Machine-learning estimates, not calculations

crystal	functional	remark	work of separation [J/m²]
Sr3GaN3(0001) [P63/m] deposited on Li2Se(111) [Fm-3m]	estimated r2SCAN+rVV10	-	1.19
Im-3m W(110) on P-4m2 InGaSb2(100) [zincblende (110)]	estimated r2SCAN+rVV10	this method failed a lab check: work of separation	2.58
film of Na(110) on thortveitite-type Sc2Si2O7(110)	estimated r2SCAN+rVV10	this method failed a lab check: a work of adhesion's change between two substrates	0.53
TiRu(111) [Pm-3m] deposited on Ru7B3(0001) [P63mc]	estimated r2SCAN+rVV10	-	5.06
Bi2Te2S(0001) [R-3m] deposited on Te(10-10) [P3121]	estimated r2SCAN+rVV10	-	0.23
I4/mmm MoSi2(001) on R3c LiNbO3(11-20)	estimated r2SCAN+rVV10	this method failed a lab check: work of separation	1.68
ScB2(0001) [P6/mmm] deposited on HfRu(100) [Pm-3m]	estimated r2SCAN+rVV10	-	6.21
film of K(110) on rock salt-type ScN(001)	estimated r2SCAN+rVV10	this method failed its lab check	0.44